ML estimates for possibly hypothetical materials (not first-principles results)

[ML-r2SCAN] NiAs/6H-SiC(000-1) metal-semiconductor junction: interface energy = 1.49 J/m²
[ML-r2SCAN] HfN/Si(001) metal-semiconductor junction, with Mg segregation: interface energy = 1.19 J/m²
[ML-r2SCAN] Ta/InP(001) metal-semiconductor junction: interface energy = -0.46 J/m²
[ML-r2SCAN] K on β-Ga2O3(010): interface energy = 0.17 J/m²
[ML-r2SCAN] Mo3Si/H-terminated diamond(111) metal-semiconductor junction: interface energy = 1.48 J/m²
[ML-r2SCAN] NbC/InP(001) metal-semiconductor junction: interface energy = 0.65 J/m²
[ML-r2SCAN] YB12/β-Ga2O3(100) metal-semiconductor junction: interface energy = -0.70 J/m²
[ML-r2SCAN] La2Ni3/BP(001) metal-semiconductor junction: interface energy = -0.65 J/m²